These calculated values have been blurred a little, so none is exact

silicon, As_Si-Ga_Si pair by approximate HSE06 → equilibrium binding energy at the valence band's top 0.46 eV
HfO2 (Pca21), La on Hf's site next to La on Hf's site by approximate HSE06 → binding energy in the neutral charge state 0.78 eV